Surrogate-model predictions

compound & theory & remark & work of separation per unit area [J/m²] \\
\hline
P2/c scandium tantalate (110)/P2/c magnesium tungstate (110) interface & ML-predicted r2SCAN+rVV10 & - & 1.65 \\
Pm-3m HoHg(100)/I-42m Cu2ZnSiTe4(001) interface & ML-predicted r2SCAN+rVV10 & this method failed a lab check: work of separation & 2.43 \\